These calculated values have been blurred a little, so none is exact.

Within approximate r2SCAN+rVV10 with HSE06 band edges, the band offset CBM(top layer) − CBM(bottom layer) for a bilayer with CdPSe₃ on top of MoSi₂N₄ comes to about -0.16 eV.
Using approximate r2SCAN meta-GGA, we find that the three-dimensional migration energy for vacancy-mediated nitrogen diffusion on the phosphorus sublattice in zinc-blende InP (F4̄3m, q = -1) is 1.9 eV.
The approximate r2SCAN meta-GGA data give the vacancy formation energy (Evf) for vacancy-mediated nickel diffusion on the titanium sublattice in hcp Ti (P6₃/mmc) as about 2.67 eV.
Method: approximate HSE06 hybrid DFT; property: metastable (2+/+) CTL below the CBM; structure: fluorine at the oxygen position adjacent to a hydrogen interstitial (F_{O}–Hᵢ) in rhombohedral perovskite LaAlO₃; value: -0.5 eV.
Approximate HSE06 hybrid DFT migration barrier within the (0 0 1) plane for manganese diffusing interstitially in rhombohedral YOF (R3̄m, q = +2, unpaired electrons: 5) (remark: In r2SCAN the search met a form with two or more host atoms on other elements' sites, 2.6 eV under the path's top): about 2.90 eV.
Within approximate r2SCAN meta-GGA, the association energy (isolated defects minus complex) for (P_{Si}–Sn_{Si})[-] formed from P_{Si}[-] + Sn_{Si}[0] for phosphorus at the silicon position adjacent to tin at the silicon position (P_{Si}–Sn_{Si}) in α-quartz SiO₂ (P3₂21) (remark: the host may rearrange around P_Si–Sn_Si(-1)) comes to about 1.9 eV.
Evaluating the three-dimensional migration energy for tin diffusing interstitially in diamond-cubic Si (Fd3̄m, q = 0) (remark: In r2SCAN a form with the displaced host atom further from the guest, or the host further rearranged, lies up to 0.1 eV below the lowest compact form) with approximate HSE06 hybrid DFT gives about 0.71 eV.
The approximate r2SCAN meta-GGA data give the unrelaxed work of separation for AlHf on a-SiO₂ (remark: a learned potential made the glass) as 1.39 J/m2.
Approximate HSE06 hybrid DFT | P on In's site next to Zn on In's site in zinc-blende InP (F-43m) | (0/-) CTL above the VBM | 1.3 eV
With the approximate r2SCAN (VASP, unrelaxed) functional, the segregation energy relative to the bulk for As substituting for Ge in the amorphous layer at the Ti₀.₆₂(Si,Ge)0.38/Si₀.₅Ge₀.₅ interface (site 4, coordinated by 4 Ti, 1 Ge and 2 Si, sample 1) works out to about -1.17 eV.
Entry for Mn in place of Al or Ga at the interface of AlN on GaN(0001) (2.85×10¹⁴ per cm²) (remark: a nearly equal site gives another shift): approximate HSE06 hybrid DFT impurity segregation energy (interface minus bulk AlN) = 0.1 eV.
What does approximate HSE06 hybrid DFT give for the (2+/+) CTL above the VBM of zirconium at the silicon position adjacent to the oxygen self-interstitial (Zr_{Si}–Oᵢ) in α-quartz SiO₂? 0.75 eV.
The short answer is that the approximate r2SCAN meta-GGA association energy (isolated defects minus complex) for (V_{C}–V_{C})[2-] formed from V_{C}[-] + V_{C}[-] for a carbon divacancy (V_{C}–V_{C}) in 4H-SiC is 1.8 eV.
Q: What is the approximate r2SCAN meta-GGA Gibbs free energy of grain boundary segregation for the Pd host with Os solute at T = 500 K? A: about -0.3 eV.
With approximate r2SCAN+rVV10 with HSE06 band edges, the band offset VBM(film) − VBM(substrate) for the CaF₂(110)/SrN₂O₆(110) heterojunction is about -0.66 eV.
The approximate r2SCAN meta-GGA result for the E_seg at the most stable site of the Rh host with Bi solute at T = 450 K is about -1.39 eV.
